Rough figures, taken from calculations and perturbed at random.

Density functional theory with approximate hybrid DFT (HSE06) puts the metastable transition level ε(2-/1-) measured from the VBM for a La(Hf)-La(Hf) pair in orthorhombic HfO₂ (Pca2₁) at about 1.02 eV.
[approximate r2SCAN+rVV10 with HSE06 band edges] The valence band offset of C with respect to PbZrO₃ for Fd-3m C(100) on Pbam PbZrO3(001) is 1.37 eV.
Result for P-6m2 MoP(10-11) on Pm-3m YPt3(100), approximate r2SCAN+rVV10 level, ideal work of separation: about 4.04 J m⁻².
Turning to Al on Hf's site next to F on O's site in HfO2 (Pca21), the approximate DFT (r2SCAN) relative energy of the most stable configuration found at 4.46 Å separation (q = 0, closest pair set to zero) amounts to 0.65 eV.
Checked the approximate hybrid DFT (HSE06) binding energy of the complex (energy cost of separating the pair) for Cl(S)¹⁺ + Re(Mo)¹⁺ ⇌ (Cl(S)–Re(Mo))²⁺ for a Cl(S)-Re(Mo) pair in 2H-MoS₂ (P6₃/mmc) (remark: the donor level of Re_Mo is probably too deep) and got about -0.3 eV.
The approximate hybrid DFT (HSE06) number for the binding energy of the complex (energy cost of separating the pair) for Sc(Zr)¹⁻ + Sc(Zr)¹⁻ ⇌ (Sc(Zr)–Sc(Zr))²⁻ of a Sc(Zr)-Sc(Zr) pair in baddeleyite (ZrO₂) is about 0.02 eV.
Method: approximate hybrid DFT (HSE06); property: metastable transition level ε(0/1+) measured down from the CBM; structure: an In(Sn)-V(O) pair in romarchite (SnO); value: -0.40 eV.
The approximate dielectric-dependent hybrid with spin–orbit coupling value of the conduction band offset of KTa₀.₅Nb₀.₅O₃ with respect to K₀.₅Ag₀.₅NbO₃ for the Ag₀.₅K₀.₅NbO₃–KNb₀.₅Ta₀.₅O₃ heterointerface grown on KTa₀.₅Nb₀.₅O₃(001) (remark: this method failed a lab check: barrier for electrons) is 0.3 eV.
Note on vacancy-mediated Pd diffusion on the Ir sublattice in fcc Ir (Fm3̄m): E_a for diffusion with approximate DFT (r2SCAN) is 4.09 eV.
Note that the approximate DFT (r2SCAN) metastable transition level ε(2-/1-) measured from the VBM for an Y(Hf)-V(O) pair in monoclinic ordered Hf₀.₅Zr₀.₅O₂ (Pc, ordered alloy) is about 4.89 eV.
For the conduction band offset of KTaO₃ with respect to SrZrO₃ for the SrZrO₃–KTaO₃ heterointerface grown on KNbO₃(001) (remark: this method failed a lab check: barrier for electrons), the approximate dielectric-dependent hybrid with spin–orbit coupling value is about -1.99 eV.
